Estimates from a network trained on simulations for real and hypothetical materials (not calculations).

Ru2Si3 (Pbcn) by ML-DFT (r2SCAN) → mean electron mass 1.12 electron masses
B₆H₆KNaO₇ (P-1) by ML-r2SCAN+rVV10 → mean electron mass 1.07 electron masses